Predictions of a model fitted to DFT for possibly hypothetical materials:

When a missing Ta atom (VTa) in GeTaO₄ in Pmmn is calculated with ML-HSE06 (remark: further charges may be stable), the charge-state transition level (0/+) referenced to the VBM is 0.85 eV. We ran ML-HSE06 on the P self-interstitial (Pᵢ) in BeSnP₂ in I4̄2d (remark: further charges may be stable) and found that its charge-state transition level (0/+) referenced to the VBM is 0.75 eV. When F on Se's site in CuMg2AlSe4 in I-42m is calculated with ML-HSE06 (remark: further charges may be stable), the charge-state transition level (0/+) referenced to the VBM is 2.00 eV. When antisite H on the S sublattice (HS) in C₆H₄N₂S₂ in P2₁/c is calculated with ML-HSE06 (remark: further charges may be stable), the charge-state transition level (0/+) referenced to the VBM is 0.54 eV.